crystal; symmetry; theory; elastic constant C44 [GPa]
Ga3PdO; Cmcm; ML-r2SCAN meta-GGA; 39.7
Zr₄NpO; Pnc2; ML-r2SCAN meta-GGA; 52.0
YMg11Cu; C2/m; ML-r2SCAN meta-GGA; 38.8
LaIr₄Sn₁₂; Im-3; ML-r2SCAN meta-GGA; 28.3
Sr₂Mg₂P₃; P-1; ML-r2SCAN+rVV10; 39.7
Sr₃InAs₃; Pnma; ML-r2SCAN+rVV10; 27.1
La₅Pd₂Bi; Pm; ML-r2SCAN meta-GGA; 17.1
MgCo₂Si; Cmcm; ML-r2SCAN meta-GGA; 80.1
Mg₈Be₃FeCu₁₂; Amm2; ML-r2SCAN meta-GGA; 51.6
K₅La₄Ge₄O₁₆F; I-4; ML-r2SCAN meta-GGA; 36.3
Sc₃Au₄Si₂; C2/m; ML-r2SCAN meta-GGA; 55.9
Sc₂₃Fe₇Se₁₀; Immm; ML-r2SCAN meta-GGA; 43.0
Y₂SnTe₆S₂; Cmcm; ML-r2SCAN+rVV10; 10.4
Sc₄Ag₃Au; P4/mmm; ML-r2SCAN meta-GGA; 50.7
GaAg₅BAsS₇; P2₁; ML-r2SCAN meta-GGA; 14.3
Ba₂RuPtO₆; R-3; ML-r2SCAN meta-GGA; 59.5
Y₃Ga₅O₁₂; Ia-3d; ML-r2SCAN meta-GGA; 93.5
AgPdSb₂O₇; C2; ML-r2SCAN meta-GGA; 43.2
Ir₆Sn₅Ru₂; P-62m; ML-r2SCAN meta-GGA; 72.1
AgAlGeTe4; I-4; ML-r2SCAN+rVV10 and r2SCAN; 25.5
Mg2CdZnTe4; I-42m; ML-r2SCAN+rVV10 and r2SCAN; 19.9
Sm₂B₈O₁₅; P2/c; ML-r2SCAN meta-GGA; 117.6
RbGa5HgS7; R-3; ML-r2SCAN+rVV10; 12.2
GeSeS; Pnna; ML-r2SCAN+rVV10; 8.0